These calculated values have been blurred a little, so none is exact.

Our approximate r²SCAN with HSE06 band edges estimate of the n-type Schottky barrier height for ErSi on CdTe(110) (remark: this method failed a lab check: a barrier's change between two contacts on one III–V crystal; this method failed a lab check: a barrier's change between two nitrides or other such compounds on Si or Ge; 4f levels left out) is -0.27 eV.
The predicted n-type Schottky barrier height for Si(110) contacted by YSi, with Al segregated at the interface (remark: this method failed its lab check), using approximate r²SCAN with HSE06 band edges, is about 0.72 eV.
What does approximate r²SCAN with hybrid band edges give for the conduction band offset E$_c$(insulator) − E$_c$(semiconductor) of amorphous Tm2O3 on monolayer WSe2 (remark: a learned potential made the glass; this method failed its lab check; 4f levels left out)? 2.58 eV.
The table lists the approximate r²SCAN with HSE06 band edges n-type Schottky barrier height for Lu5Si3 on Si(001), with segregated Mg (remark: this method failed its lab check) as about 0.27 eV.
What does approximate r²SCAN+rVV10 with HSE06 band edges give for the n-type Schottky barrier height of Pm-3m YAg(100) on I41/amd In2S3(001) (remark: this method failed a lab check: a barrier's change between two metals on one substrate)? about -0.3 eV.
Density functional theory with approximate r²SCAN with HSE06 band edges puts the n-type Schottky barrier height for GdSi on Si(110), with segregated H (remark: this method failed its lab check; 4f levels left out) at 0.3 eV.
Note that the approximate r²SCAN+rVV10 with HSE06 band edges n-type Schottky barrier height for monolayer MoSe2 on In(001) (remark: this method failed a lab check: a barrier's change between two contacts, against spectra) is about 0.39 eV.
For Os on InP(110) (remark: this method failed a lab check: a barrier's change between two contacts on one III–V crystal; this method failed a lab check: a barrier's change between two nitrides or other such compounds on Si or Ge), the approximate r²SCAN with HSE06 band edges n-type Schottky barrier height is -0.15 eV.
Property: conduction band offset E$_c$(insulator) − E$_c$(semiconductor); system: a Si channel with a Mg$_{0.9}$Er$_{0.1}$O$_{1.05}$ dielectric (remark: a learned potential made the glass; this method failed its lab check; 4f levels left out); approximate r²SCAN with hybrid band edges value: about 1.49 eV.
The approximate r²SCAN with HSE06 band edges number for the n-type Schottky barrier height of GaSb(001) contacted by LaSn$_3$ (remark: this method failed its lab check) is -0.22 eV.
The table lists the approximate r²SCAN with HSE06 band edges n-type Schottky barrier height for O-terminated diamond(111) contacted by VPt (remark: this method failed its lab check) as about 3.70 eV.
In the case of SiGe(110) contacted by NbPtSi (remark: this method failed its lab check), the n-type Schottky barrier height from approximate r²SCAN with HSE06 band edges is about 0.6 eV.
Property: n-type Schottky barrier height; system: InGaP$_2$(110) contacted by Hf (remark: this method failed a lab check: a barrier's change between two contacts on one III–V crystal; this method failed a lab check: a barrier's change between two nitrides or other such compounds on Si or Ge); approximate r²SCAN with HSE06 band edges value: about 0.98 eV.
Approximate r²SCAN with HSE06 band edges predicts the n-type Schottky barrier height for CuAl2 on CdS(0001) (remark: this method failed its lab check) to be 0.0 eV.
The table lists the approximate r²SCAN+rVV10 with HSE06 band edges n-type Schottky barrier height for Fm-3m Ir(110) on F-43m GaP(110) (remark: this method failed a lab check: a barrier's change between two metals on one substrate) as about 1.1 eV.
For In(101) on YPO$_4$(100) (zircon structure), the n-type Schottky barrier height expected from approximate r²SCAN+rVV10 with HSE06 band edges is 3.19 eV.
With the approximate r²SCAN with HSE06 band edges functional, the n-type Schottky barrier height for GaSb(110) contacted by Nb$_5$Si$_3$ (remark: this method failed its lab check) works out to about 0.73 eV.
Based on approximate r²SCAN+rVV10 with HSE06 band edges, the n-type Schottky barrier height for Pm-3m ZrRu(110) on I4mm Pb$_2$ZrTiO$_6$(100) [perovskite (110)] (remark: this method failed a lab check: a barrier's change between two metals on one substrate) is estimated at about 0.73 eV.
